{"compound": "HgPt3", "space_group": "P63/mmc", "system": "neutral Pt vacancy, Pt-rich", "method": "ML-r2SCAN", "E_form [eV]": 0.26}
{"compound": "La5GeS4", "space_group": "I4/m", "system": "neutral V_S, at the S-rich extreme", "method": "ML-r²SCAN+rVV10", "E_form [eV]": 5.30}
{"compound": "W9O22N2", "space_group": "Cmmm", "system": "neutral V_O, at the O-rich extreme", "method": "ML-r2SCAN", "E_form [eV]": 4.92}
{"compound": "Li3NaSn3Se8 (lithium sodium tin selenide)", "space_group": "P4/nbm", "system": "neutral V_Se, at the Se-rich extreme", "method": "ML-r²SCAN+rVV10", "E_form [eV]": 1.21}
{"compound": "Ta3Co3GaSb2 (tantalum cobalt gallium antimonide)", "space_group": "Imm2", "system": "neutral V_Co, at the Co-rich extreme", "method": "ML-r2SCAN", "E_form [eV]": 1.21}
{"compound": "BiFeS3 (bismuth iron sulfide)", "space_group": "R3c", "system": "neutral V_S, at the S-rich extreme", "method": "ML-r2SCAN", "E_form [eV]": 1.34}
{"compound": "Mn10Nb7FeGe10", "space_group": "P-6m2", "system": "neutral Ge vacancy, Ge-rich", "method": "ML-r2SCAN", "E_form [eV]": 2.18}
{"compound": "Ba2Sc2Se5 (barium scandium selenide)", "space_group": "Ima2", "system": "neutral V_Se, at the Se-rich extreme", "method": "ML-r2SCAN", "E_form [eV]": 3.67}
{"compound": "Sc3PrRbAsSe5", "space_group": "P-1", "system": "neutral V_Se, at the Se-rich extreme", "method": "ML-r²SCAN+rVV10", "E_form [eV]": 4.16}
{"compound": "Ca-Gd-Tb-In compound CaGd3Tb4In8", "space_group": "Cmmm", "system": "neutral V_In, at the In-rich extreme", "method": "ML-r2SCAN", "E_form [eV]": 1.63}
{"compound": "titanium silicon carbide (Ti3SiC2)", "space_group": "P63/mmc", "system": "neutral V_Si, at the Si-rich extreme", "method": "ML-r2SCAN", "E_form [eV]": 1.92}
{"compound": "Al2MgSiAs4", "space_group": "Pmn21", "system": "neutral V_As, at the As-rich extreme", "method": "ML-r2SCAN", "E_form [eV]": 3.74}
{"compound": "BiYSrBaO6", "space_group": "P42/n", "system": "neutral V_Ba, at the Ba-rich extreme", "method": "ML-r2SCAN", "E_form [eV]": 10.15}
{"compound": "Al15ZrSi2As9S15", "space_group": "Pmm2", "system": "neutral V_Al, at the Al-rich extreme", "method": "ML-r2SCAN", "E_form [eV]": 4.11}
{"compound": "Nb2MoB2 (niobium molybdenum boride)", "space_group": "P4/mbm", "system": "neutral V_Nb, at the Nb-rich extreme", "method": "ML-r2SCAN", "E_form [eV]": 4.63}
{"compound": "Ra7KSb3S3", "space_group": "R3", "system": "neutral V_S, at the S-rich extreme", "method": "ML-r²SCAN+rVV10", "E_form [eV]": 5.13}
{"compound": "SrLi2GeSe4", "space_group": "I-42m", "system": "neutral V_Se, at the Se-rich extreme", "method": "ML-r²SCAN+rVV10", "E_form [eV]": 2.08}
{"compound": "TbCuZn2", "space_group": "Cmcm", "system": "neutral Cu vacancy, Cu-rich", "method": "ML-r2SCAN", "E_form [eV]": 0.94}
{"compound": "FeNb11O12", "space_group": "I4/mmm", "system": "neutral Fe vacancy, Fe-rich", "method": "ML-r²SCAN+U", "E_form [eV]": 0.41}
{"compound": "CuTiO3", "space_group": "Imm2", "system": "neutral Ti vacancy, Ti-rich", "method": "ML-r²SCAN+U", "E_form [eV]": 12.48}
{"compound": "Rb2Y2USe6 (rubidium yttrium uranium selenide)", "space_group": "C2/m", "system": "neutral V_Rb, at the Rb-rich extreme", "method": "ML-r²SCAN+rVV10", "E_form [eV]": 2.97}
{"compound": "CuZn7Se8 (copper zinc selenide)", "space_group": "F-43m", "system": "neutral V_Zn, at the Zn-rich extreme", "method": "ML-r2SCAN", "E_form [eV]": 2.95}
{"compound": "Y2ScPdO (yttrium scandium palladium oxide)", "space_group": "P4/mmm", "system": "neutral V_O, at the O-rich extreme", "method": "ML-r2SCAN", "E_form [eV]": 6.63}
{"compound": "Na3TaSe4 (sodium tantalum selenide)", "space_group": "P-43m", "system": "neutral V_Se, at the Se-rich extreme", "method": "ML-r²SCAN+rVV10", "E_form [eV]": 3.88}